Properties predicted by machine learning for materials that may not exist

We ran ML-HSE06 on Sr2Li6Hf3Se3O8 (space group Pc) and found that its estimated direct gap E_g^dir is 3.96 eV.

We ran ML-r2SCAN+U on Y2TcV2Ge3O12 (space group I4_1/acd) and found that its estimated direct gap E_g^dir is 1.07 eV.

When Sb6O13 (space group P-1) is calculated with ML-HSE06, the estimated direct gap E_g^dir is 3.41 eV.

We ran ML-r²SCAN on Ra3Sr3U2S12 (space group Fm-3m) and found that its estimated direct gap E_g^dir is 1.01 eV.

We ran ML-HSE06 on Tl2Re2Te2O11 (space group C2/c) and found that its estimated direct gap E_g^dir is 3.62 eV.

We ran ML-HSE06 on ZnSb3O8 (space group C2) and found that its estimated direct gap E_g^dir is 1.67 eV.

We ran ML-HSE06 on SrZn3In6O16 (space group P422) and found that its estimated direct gap E_g^dir is 2.18 eV.

We ran ML-r2SCAN+rVV10 on ZnGa(CN2)N (space group P3m1) and found that its estimated direct gap E_g^dir is 2.47 eV.

We ran ML-r2SCAN+rVV10 on BaTh2S5 (space group P2_1/c) and found that its estimated direct gap E_g^dir is 2.05 eV.

When BiBSe3 (space group Ama2) is calculated with ML-HSE06+D3, the estimated direct gap E_g^dir is 1.83 eV.

We ran ML-HSE06 on Lu6HgSnO12 (space group C2/c) and found that its estimated direct gap E_g^dir is 3.66 eV.

We ran ML-r²SCAN on Ca3Sc2MoO9 (space group P-3m1) and found that its estimated direct gap E_g^dir is 2.34 eV.

When BaGeN2 (space group C2/c) is calculated with ML-r2SCAN+rVV10, the estimated direct gap E_g^dir is 2.80 eV.

When NaMn3(HAsO4)2(AsO4) (space group C2/c) is calculated with ML-HSE06, the estimated direct gap E_g^dir is 3.45 eV.

We ran ML-HSE06 on SrWF5 (space group C2/c) and found that its estimated direct gap E_g^dir is 3.06 eV.

When ordered ZnTe0.8Se0.2 (space group I-4) is calculated with ML-r2SCAN+rVV10, the estimated direct gap E_g^dir is 1.76 eV.

We ran ML-HSE06 on Bi3PTe3 (space group P2_1/m) and found that its estimated direct gap E_g^dir is 0.44 eV.

When Ag5Te2AsO6 (space group P2_1/m) is calculated with ML-r²SCAN, the estimated direct gap E_g^dir is 1.29 eV.

When KCaAsF6 (space group P-31c) is calculated with ML-r²SCAN, the estimated direct gap E_g^dir is 5.42 eV.

When CoGd2ZrO6 (space group P-1) is calculated with ML-r2SCAN+U, the estimated direct gap E_g^dir is 3.31 eV.

We ran ML-HSE06 on ZnReF6 (space group R-3) and found that its estimated direct gap E_g^dir is 4.24 eV.

We ran ML-HSE06 on Sr2TaN3 (space group C2/c) and found that its estimated direct gap E_g^dir is 3.44 eV.

When Li4I3Cl3 (space group Cc) is calculated with ML-HSE06, the estimated direct gap E_g^dir is 2.85 eV.

When Mn2HfO6 (space group P4_2/mnm) is calculated with ML-HSE06, the estimated direct gap E_g^dir is 2.27 eV.